Estimates only: a machine-learned model predicted what each named method would give, and no value below is a calculation or measurement. Some random noise has been added.

The entry for Na(110)/baddeleyite-type ZrO2(111) with 5.1 atoms of Cl per square nanometre between film and substrate (remark: not checked against measurements) records the estimated r2SCAN separation energy per unit area (after relaxation, impurity kept on the side that minimizes the energy) as about 0.8 J/m2.
The estimated r2SCAN+rVV10 data give the impurity-modified work of separation for an interface holding N at a dose of 7.9e14 cm^-2 between Al3Sc(111) and fluorite-type CaF2(111) (remark: this method failed a lab check: a work of adhesion's change between two substrates) as about 1.02 J/m².
The estimated r2SCAN+rVV10 number for the work of separation of the CuZn(110)/Ni2B(101) (CuAl2 structure) interface after the addition of B at 4.2 atoms per nm² (remark: this method has passed no lab check, and failed one on pairs that react) is 3.17 J/m².
This section concerns an interface holding 1.3e15 atoms/cm² of Cl between Pd(001) and Si3N4(0001) (β-silicon nitride structure) (remark: this method failed its lab check), whose relaxed film-substrate work of separation in estimated r2SCAN+rVV10 is 1.6 J/m2.
Method: estimated r2SCAN+rVV10; property: work of adhesion (energy per area to part the interface into relaxed surfaces, leaving the impurity where the energy is lower); structure: the interface between Cu(111) and Pd2Si(0001) (Fe2P structure) containing B at 2/3 monolayer coverage (remark: this method has passed no lab check, and failed one on pairs that react); value: 2.1 J/m2.
Result for Mo(110) on orthorhombic perovskite-type LaScO3(001) with B at 13.9 atoms per nm² where the two meet (remark: not checked against measurements), estimated r2SCAN level, work of separation after relaxation: 1.5 J/m².
With exchange and correlation described by estimated r2SCAN+rVV10, the relaxed work of separation (cost per unit area of detaching the film, with the impurity on the more favourable face) for Sn(100) in contact with lithium niobate-type LiTaO3(11-20) across an interface containing 2.5 atoms/nm² of O (remark: this method failed a lab check: a work of adhesion's change between two substrates) is 1.0 J/m².
With exchange and correlation described by estimated r2SCAN+rVV10, the relaxed film-substrate work of separation for Mo(110)/V-ended SrVO3(001) (cubic perovskite structure) with 2/3 ML of S between film and substrate (remark: this method has passed no lab check, and failed one on pairs that react) is about 0.8 J/m2.
The estimated r2SCAN functional places the relaxed interfacial work of separation for the Mo(110)/bixbyite-type Sc2O3(110) junction incorporating 2.9 atoms of Mg per square nanometre (remark: not checked against measurements) at 1.4 J/m².
If estimated r2SCAN is used for K(110) on C-ended W2C(110) (ζ-Fe2N structure) with 3.3 F atoms per square nanometre where the two meet (remark: not checked against measurements), the resulting separation energy per unit area (after relaxation, impurity kept on the side that minimizes the energy) is 1.0 J/m².
Using estimated r2SCAN, we find that the relaxed adhesion energy (work per area to split the interface, minimized over which surface keeps the impurity) for the Ga(010)/Sr-ended SrVO3(001) (cubic perovskite structure) junction incorporating 1.4e15 atoms/cm² of B (remark: not checked against measurements) is about 1.4 J/m2.
Our estimated r2SCAN+rVV10 estimate of the interfacial work of separation (both surfaces relaxed, impurity retained by the one that binds it more strongly) for Ni(001) in contact with B-type pentoxide-type Nb2O5(110) across an interface containing F at 13.6 atoms per nm² (remark: this method failed a lab check: a work of adhesion's change between two substrates) is 0.7 J/m2.
